Surrogate-model predictions for real and hypothetical materials (not calculations).

At the ML-HSE level, La10Y3NiSb14 (P-3m1) shows an estimated band gap with SOC of 0.00 eV.